Estimates, from a fitted model

# ML-estimated atomic volume Ω [Å³]; ML-estimated enthalpy of formation [eV/atom]
Cr₂O₁₂U₃: 13.28 -2.98
protactinium arsenide Pa₃As₄: 22.0 -1.15
CoGe₂Np (space group Cmcm): 17.39 -0.48
Pr-U compound Pr₀.₃U₀.₇: 25.3 0.02
U2Au2Ga: 21.6 -0.40
UCsH₃SeO₈: 15.21 -1.82
potassium gallium uranium oxide K₂GaU₄O₄: 18.85 -2.04
Th3Ru3Sb4: 22.8 -0.86
V₂UH₆NCl₃O: 13.57 -1.13
U0.98Th0.02NiC2: 11.57 -0.29
Al₃In₃H₉U₃NaO₁₄: 12.03 -2.04
strontium uranium oxide Sr₄U₁₂O₂₇: 14.79 -3.59
UNa₂Cl₄O₂: 22.9 -2.32
NaY5UO12F: 13.92 -3.65
U-Cu compound UCu₁₂: 12.97 0.00
NpSSn: 23.6 -1.28
Tl-U compound Tl₂U₃: 26.4 -0.05
UInS: 23.0 -1.12
UNa₄Si₈S₆O₁₀: 18.02 -2.23
lithium neptunium niobium sulfide LiNpNb₂S₈: 20.7 -1.20
Pa5H10PtN2Cl2O2: 12.75 -1.36
rubidium barium uranium oxide Rb₄BaU₃O₁₂: 17.57 -3.04
NpSb2: 26.8 -0.66
RbUBr5: 35.0 -1.80
UCsCl₄O₄: 25.3 -2.01
Th3Pb: 30.9 -0.34
neptunium(II) oxide: 14.94 -2.76
ULi₂B₂H₁₆N₁₀: 9.07 -0.51
U₂H₁₆CuP₂O₂₀: 10.39 -1.70